These calculated values have been blurred a little, so none is exact.

This section concerns Au_i diffusion in As2GaIn (P-4m2, tetragonal, ordered zinc-blende, 1+ charge state), whose (0 0 1) in-plane migration barrier in approximate r²SCAN is about 0.35 eV.
For the migration barrier for 3D diffusion of Ru-vacancy-assisted migration of Ru-site Ni in ruthenium metal (P63/mmc, hexagonal, hcp), approximate r²SCAN yields about 2.11 eV.
Density functional theory with approximate HSE06 puts the migration barrier for 3D diffusion for As_i diffusion in silicon (Fd-3m, cubic, diamond-cubic, 1+ charge state) (remark: In r2SCAN a form with the displaced host atom further from the guest, or the host further rearranged, lies up to 0.1 eV below the lowest compact form) at about 0.03 eV.
Approximate HSE06 predicts the migration energy barrier along the [0 0 1] direction for O-vacancy-assisted migration of O-site N in stannic oxide (P42/mnm, tetragonal, rutile, 1+ charge state) to be about 2.39 eV.
At the approximate HSE06 level, the (0 0 1) in-plane migration barrier for As_i diffusion in lanthanum(III) oxide (P-3m1, trigonal, hexagonal, 1- charge state) (remark: The lowest form's or the saddle's largest moves, in the smaller cell and then in HSE06, add up to over 0.8 Å, so HSE06's value is less sure) is 0.74 eV.
Density functional theory with approximate r²SCAN puts the migration barrier for 3D diffusion for Br migration by the interstitial mechanism in Sc2O3 (Ia-3, bixbyite, charge -1) (remark: In r2SCAN a form with the displaced host atom further from the guest, or the host further rearranged, lies up to 1.2 eV below the lowest compact form) at about 1.74 eV.
Question: For Ru_i diffusion in dicopper oxide (Pn-3m, cubic, cuprite, 1+ charge state, unpaired electrons: 3) (remark: The search reached its limit of time before it had tried every likely hop, so a lower path is likelier than usual; The lowest form's or the saddle's largest moves, in the smaller cell and then in HSE06, add up to over 0.8 Å, so HSE06's value is less sure), what is the migration barrier for 3D diffusion in approximate r²SCAN? Answer: 0.31 eV.
The migration barrier for 3D diffusion obtained with approximate r²SCAN for C_i diffusion in lithium tantalate (R3c, rhombohedral, rhombohedral, 4+ charge state) (remark: In r2SCAN a form with the displaced host atom further from the guest, or the host further rearranged, lies up to 0.2 eV below the lowest compact form) is about 1.63 eV.
For B-vacancy-assisted migration of B-site Y in boron nitride (F-43m, cubic, zinc-blende, 3- charge state), the approximate HSE06 migration barrier for 3D diffusion is 5.06 eV.
The short answer is that the approximate r²SCAN migration barrier for 3D diffusion for C_i diffusion in dicopper oxide (Pn-3m, cubic, cuprite, neutral charge state) (remark: In r2SCAN the search met a form with two or more host atoms on other elements' sites, 1.3 eV under the path's top) is about 1.20 eV.
Density functional theory with approximate r²SCAN puts the migration barrier for 3D diffusion for Cr migration by the interstitial mechanism in BN (F-43m, zinc-blende, charge 0) (remark: At the highest saddle the closed shell isn't the lowest electronic state) at about 4.64 eV.
Checked the approximate r²SCAN migration barrier for 3D diffusion for Ru migration by the interstitial mechanism in SnO2 (P42/mnm, rutile, charge +2) (remark: At the highest saddle the closed shell isn't the lowest electronic state; If the spin changes on the way, to 2 unpaired electrons, the barrier in r2SCAN could be as low as 1.88 eV) and got 2.4 eV.
Based on approximate r²SCAN, the (0 0 1) in-plane migration barrier for Ag migration by the interstitial mechanism in WSe2 (P63/mmc, bulk 2H, charge +1) is estimated at 0.10 eV.
If you need the migration barrier for 3D diffusion for Ta-vacancy-assisted migration of Ta-site Re in tantalum metal (Im-3m, cubic, bcc), approximate r²SCAN gives 2.17 eV.
Entry for Sn migration by the interstitial mechanism in Si2N2O (Cmc21, orthorhombic, charge +2): approximate r²SCAN migration energy barrier along the [0 0 1] direction = about 0.97 eV.
